The following values are all machine-learning estimates of the named functional's results, rather than calculations or measurements. Some random noise has been added.

In this work, the E_bind (neutral pair from neutral constituents, energy released on pairing) for the Mg_Ge-Se_Ge associate in α-Ge at the surrogate HSE level is 2.4 eV.
For the MgPV complex in diamond cubic Si (Fd-3m), the vacancy-dopant cluster binding energy (amount by which the neutral cluster lies below all its isolated neutral parts) expected from surrogate HSE is about 4.4 eV.
Evaluating the binding energy (positive if they attract) (between neutral defects) for a H–Fe defect pair (H$_\text{i}$–Fe$_\text{i}$) in zincblende Si$_{0.5}$Ge$_{0.5}$ (F-43m, an ordered alloy) with surrogate HSE gives about 1.8 eV.
The predicted binding energy of the complex (neutral defects, > 0 is attractive) for La on Si's site next to Se on Si's site in diamond cubic Si (Fd-3m), using surrogate HSE, is 2.5 eV.
Note on the (O_Si + Br_Si) complex in zinc-blende Si₀.₅Ge₀.₅ (F-43m, an ordered alloy): binding energy (positive if they attract) (between neutral defects) with surrogate HSE is about 1.3 eV.
Turning to a dopant-vacancy complex of composition Sb3V in diamond-cubic germanium (#227), the surrogate HSE total complex binding energy (summed formation energies of the neutral constituents minus that of the neutral cluster) amounts to about 4.7 eV.
For interstitial Au next to interstitial Fe in diamond-cubic Ge (Fd-3m), the surrogate HSE binding energy of the complex (neutral pair from neutral constituents, positive means attraction) is 0.4 eV.
For a defect pair of a vacant Ge site and an O-on-Ge substitution in zincblende SiGe (an ordered alloy), the surrogate HSE pair binding energy (neutral defects, positive = bound) is 1.6 eV.
The binding energy (positive if they attract) (between neutral defects) that surrogate HSE assigns to a La–Ti defect pair (La$_\text{Ge}$–Ti$_\text{i}$) in α-germanium is 2.1 eV.
Property: binding energy (energy released on pairing) for neutral defects; system: the O–In complex (O(Si)–In(Ge)) in zinc-blende Si0.5Ge0.5 (F-43m, compositionally ordered alloy); surrogate HSE value: 1.7 eV.
The surrogate HSE result for the total cluster binding energy of a dopant-vacancy complex of composition Be2N2V in diamond-cubic Ge (Fd-3m) (remark: all defects neutral) is about 4.5 eV.
Surrogate HSE puts the incremental interstitial binding energy for a single Mn interstitial held at a vacancy with one B on neighbouring lattice sites in elemental silicon (Si) (remark: all defects neutral) at about 4.35 eV.
This section concerns Ta at an interstitial site trapped by a vacancy with two B on neighbouring lattice sites in diamond-cubic germanium (remark: all defects neutral), whose stepwise interstitial binding energy in surrogate HSE is about 5.03 eV.
With exchange and correlation described by surrogate HSE, the E<sub>bind</sub> (neutral pair from neutral constituents, > 0 is attractive) for chromium at an interstitial site complexed with a substitutional beryllium atom in diamond-cubic Ge is 1.7 eV.
Next is substitutional F neighboring substitutional Fe in germanium, where surrogate HSE puts the binding energy (positive if they attract) (between neutral defects) at 1.7 eV.
Estimated total neutral-cluster binding energy for a single BiAs2V defect in diamond-cubic Ge (surrogate HSE): about 4.6 eV.
The surrogate HSE value of the association energy (neutral defects, positive if bound) for a defect pair of interstitial niobium and interstitial silver in elemental silicon is about 0.7 eV.
